Estimated by a model fitted to DFT

Fm-3m Rh2P(110) on Fm-3m Pt(111)
functional: ML-predicted r²SCAN+rVV10
ideal work of separation: 3.4 J/m2

Nb5B6 (010) (Cmmm)/lutetium orthovanadate (110) (I41/amd) interface
functional: ML-predicted r²SCAN+rVV10
remark: this method failed a lab check: work of separation
ideal work of separation: 2.24 J/m2